Q: What does ML-DFT (r2SCAN) give for La2YErO6 (P21/c)?
A: The vibrational free energy (100 K) is 48.0 meV/atom.

Q: What does ML-DFT (r2SCAN) give for SmSbO4 (samarium orthoantimonate) (I4_1/amd)?
A: The vibrational free energy (100 K) is 63.0 meV/atom.

Task: estimate the ML-DFT (r2SCAN) result for HfMgO2 (P4/mmm).
Answer: vibrational free energy (100 K) 56.9 meV/atom

Task: estimate the ML-r2SCAN+U result for Ca2Mn2Cr2SnO10 (P2_1/c).
Answer: vibrational free energy (100 K) 66.8 meV/atom

Q: What does ML-DFT (r2SCAN) give for SrCd3GeO6 (C2)?
A: The vibrational free energy (100 K) is 51.2 meV/atom.

Q: What does ML-DFT (r2SCAN) give for Sc3BiO6 (Cmc2_1)?
A: The vibrational free energy (100 K) is 60.0 meV/atom.

Q: What does ML-r2SCAN+U give for Zn3(BO3)F3 (P6_3/m)?
A: The vibrational free energy (100 K) is 70.8 meV/atom.

Q: What does ML-DFT (r2SCAN) give for NbPaGa (F-43m)?
A: The vibrational free energy (100 K) is 17.5 meV/atom.

Q: What does ML-r2SCAN+U give for Li2BaBe4O6 (P4/ncc)?
A: The vibrational free energy (100 K) is 91.6 meV/atom.

Q: What does ML-r2SCAN+rVV10 give for K2SnP2 (Ibam)?
A: The vibrational free energy (100 K) is 22.7 meV/atom.

Q: What does ML-DFT (r2SCAN) give for MnSi (manganese monosilicide) (P2_13)?
A: The vibrational free energy (100 K) is 49.9 meV/atom.

Task: estimate the ML-DFT (r2SCAN) result for Pa2N3F (P4_2/mcm).
Answer: vibrational free energy (100 K) 54.6 meV/atom

Q: What does ML-r2SCAN+rVV10 give for FeSeO3 (P21/c)?
A: The vibrational free energy (100 K) is 61.6 meV/atom.

Q: What does ML-DFT (r2SCAN) give for Hf5ZnSb3 (P63/mcm)?
A: The vibrational free energy (100 K) is 18.6 meV/atom.

Task: estimate the ML-r2SCAN+rVV10 result for Cs6Be3V3Se8S4 (Fddd).
Answer: vibrational free energy (100 K) 26.6 meV/atom

Task: estimate the ML-r2SCAN+rVV10 result for Cs2FeCrS4 (Fddd).
Answer: vibrational free energy (100 K) 27.4 meV/atom

Task: estimate the ML-DFT (r2SCAN) result for BeO6 (I-42d).
Answer: vibrational free energy (100 K) 80.8 meV/atom

Task: estimate the ML-DFT (r2SCAN) result for BeZn2P2 (P1).
Answer: vibrational free energy (100 K) 45.0 meV/atom

Task: estimate the ML-r2SCAN+rVV10 result for In3ZrSe6 (P21/m).
Answer: vibrational free energy (100 K) 16.8 meV/atom

Task: estimate the ML-DFT (r2SCAN) result for Tb2CuTi4O12 (P-1).
Answer: vibrational free energy (100 K) 66.9 meV/atom

Task: estimate the ML-DFT (r2SCAN) result for Ni2Ga2O5 (Pmma).
Answer: vibrational free energy (100 K) 67.8 meV/atom

Task: estimate the ML-DFT (r2SCAN) result for Na2Cu(SbO3)4 (P2_1/c).
Answer: vibrational free energy (100 K) 67.8 meV/atom

Task: estimate the ML-DFT (r2SCAN) result for CdCr2S4 (cadmium chromium sulfide) (Fd-3m).
Answer: vibrational free energy (100 K) 41.6 meV/atom

Task: estimate the ML-DFT (r2SCAN) result for Lu4Fe2N (Fd-3m).
Answer: vibrational free energy (100 K) 24.6 meV/atom